ML estimates for real and hypothetical materials:

ML-r2SCAN meta-GGA gives monoclinic Al<sub>7</sub>Fe<sub>8</sub>Ge<sub>16</sub>Au (space group #12) a shear modulus of 65 GPa.
ML-r2SCAN meta-GGA gives triclinic Ag<sub>4</sub>Zn<sub>2</sub>In (space group #1) a shear modulus of 23.9 GPa.
ML-r2SCAN meta-GGA gives triclinic YAc<sub>3</sub>Be<sub>4</sub>O<sub>10</sub> (space group #1) a shear modulus of 76 GPa.
ML-GGA-PBEsol predicts that tetragonal Be<sub>2</sub>ZrGeN<sub>4</sub> (space group #121) has a shear modulus of 73 GPa.
ML-r2SCAN meta-GGA predicts that cubic OsAg<sub>15</sub>Al<sub>8</sub> (space group #216) has a shear modulus of 36.0 GPa.
ML-r2SCAN meta-GGA gives monoclinic Ag<sub>3</sub>Pd<sub>3</sub>IrO<sub>8</sub> (space group #12) a shear modulus of 23.5 GPa.
ML-r2SCAN meta-GGA predicts that monoclinic Fe<sub>7</sub>Al<sub>3</sub> (space group #12) has a shear modulus of 59 GPa.
ML-r2SCAN+U predicts that tetragonal AlVSbO<sub>6</sub> (space group #102) has a shear modulus of 137 GPa.
ML-r2SCAN meta-GGA gives orthorhombic B<sub>2</sub>H<sub>25</sub>C<sub>16</sub>N<sub>7</sub> (space group #63) a shear modulus of 5.3 GPa.
ML-r2SCAN+rVV10 predicts that CaY2Te3 (space group P-3m1) has a shear modulus of 28.3 GPa.
ML-GGA-PBEsol gives La2V2Ge3 (space group Immm) a shear modulus of 55 GPa.
ML-r2SCAN meta-GGA gives tetragonal Co<sub>8</sub>Ge (space group #139) a shear modulus of 87 GPa.